Surrogate-model predictions

According to estimated r2SCAN+rVV10, P4/nmm TaMoN(001) on Pm-3m HfRu(111) has an ideal work of separation of 3 J/m^2.

At the estimated r2SCAN+rVV10 level, I41md TaAs(001) on Pbcn W2C(111) shows an ideal work of separation of 4.5 J/m^2.

According to estimated r2SCAN+rVV10, orthorhombic RuAs2(010) covered by cubic LaRh2(100) (remark: this method failed a lab check: work of separation) has an ideal work of separation of 2.7 J/m^2.

At the estimated r2SCAN+rVV10 level, monoclinic LaTaO4(100) covered by hexagonal Zr(0001) (remark: this method failed a lab check: work of separation) shows an ideal work of separation of 1.6 J/m^2.

According to estimated r2SCAN+rVV10, tetragonal Nb4O5(101) covered by orthorhombic CuTe(001) has an ideal work of separation of 1.5 J/m^2.

At the estimated r2SCAN+rVV10 level, tetragonal Mo2N(101) covered by tetragonal FePd(001) shows an ideal work of separation of 4.9 J/m^2.

At the estimated r2SCAN+rVV10 level, orthorhombic Cs2S3(010) covered by monoclinic ZnAs2(100) shows an ideal work of separation of 0.4 J/m^2.

According to estimated r2SCAN+rVV10, cubic BAs(110) covered by tetragonal Ba2HfS4(001) has an ideal work of separation of 0.7 J/m^2.

According to estimated r2SCAN+rVV10, hexagonal CrSi2(10-10) covered by SnSe(010) (Cmcm) has an ideal work of separation of 1.6 J/m^2.

According to estimated r2SCAN+rVV10, rhombohedral Sr3V2O8(0001) covered by rhombohedral RbLuO2(0001) has an ideal work of separation of 0.6 J/m^2.

At the estimated r2SCAN+rVV10 level, cubic NdZn(111) covered by monoclinic TaAs2(10-1) shows an ideal work of separation of 2.4 J/m^2.

At the estimated r2SCAN+rVV10 level, tetragonal Mo2N(001) covered by cubic Au(100) shows an ideal work of separation of 3 J/m^2.

At the estimated r2SCAN+rVV10 level, a RuAl(110) coating on Li2SiO3(100) (remark: this method failed a lab check: a work of adhesion's change between two substrates) shows an ideal work of separation of 0.7 J/m^2.

According to estimated r2SCAN+rVV10, cubic NaBr(100) covered by orthorhombic PtGe2(110) (remark: this method failed a lab check: work of separation) has an ideal work of separation of 0.2 J/m^2.

According to estimated r2SCAN+rVV10, V(110) on CoSi2(111) (fluorite structure) (remark: this method has passed no lab check, and failed one on pairs that react) has an ideal work of separation of 4.6 J/m^2.

According to estimated r2SCAN+rVV10, Cmc21 Ge2ON2(110) on Pca21 HfO2(110) has an ideal work of separation of 2.2 J/m^2.

At the estimated r2SCAN+rVV10 level, Li(110) on LaScO3(100) (orthorhombic perovskite structure) (remark: this method failed a lab check: a work of adhesion's change between two substrates) shows an ideal work of separation of 1.2 J/m^2.

According to estimated r2SCAN+rVV10, orthorhombic RuSb2(010) covered by rhombohedral BaNiF6(11-20) has an ideal work of separation of 1.3 J/m^2.

At the estimated r2SCAN+rVV10 level, P4/mcc TaTe4(100) on Im-3m Na(100) shows an ideal work of separation of 1 J/m^2.

At the estimated r2SCAN+rVV10 level, tetragonal ZnGeAs2(110) covered by cubic Pd(100) (remark: this method failed a lab check: work of separation) shows an ideal work of separation of 3 J/m^2.

At the estimated r2SCAN+rVV10 level, orthorhombic Sr3P4(110) covered by tetragonal BaMoO4(001) shows an ideal work of separation of 0.9 J/m^2.

According to estimated r2SCAN+rVV10, hexagonal ZrNi3(10-10) covered by cubic Na(111) has an ideal work of separation of 1.5 J/m^2.

According to estimated r2SCAN+rVV10, Tl(0001) on HfC(110) (rock salt structure) (remark: this method has passed no lab check, and failed one on pairs that react) has an ideal work of separation of 2 J/m^2.

At the estimated r2SCAN+rVV10 level, orthorhombic BaZnF4(010) covered by cubic HoRh(110) (remark: this method failed a lab check: work of separation) shows an ideal work of separation of 1.1 J/m^2.

According to estimated r2SCAN+rVV10, cubic YNiSb(110) covered by cubic Ni(111) (remark: this method failed a lab check: work of separation) has an ideal work of separation of 2.8 J/m^2.

According to estimated r2SCAN+rVV10, I4/mcm Ta2Ni(110) on P6/mmm BaAg5(10-10) has an ideal work of separation of 2.9 J/m^2.

At the estimated r2SCAN+rVV10 level, cubic ZnAl2S4(100) covered by tetragonal HfO2(001) shows an ideal work of separation of 0.8 J/m^2.

At the estimated r2SCAN+rVV10 level, cubic TiN(100) covered by tetragonal VNi3(101) shows an ideal work of separation of 3.1 J/m^2.

According to estimated r2SCAN+rVV10, Im-3m Mo(100) on Pmn21 WTe2(001) has an ideal work of separation of 1.9 J/m^2.

At the estimated r2SCAN+rVV10 level, Pnma HfSi(001) on P63/mmc Pt2B(0001) shows an ideal work of separation of 4 J/m^2.

According to estimated r2SCAN+rVV10, hexagonal MoP(0001) covered by cubic K(110) has an ideal work of separation of 1.6 J/m^2.

According to estimated r2SCAN+rVV10, cubic ScAl3(110) covered by orthorhombic PtSi(011) has an ideal work of separation of 2.5 J/m^2.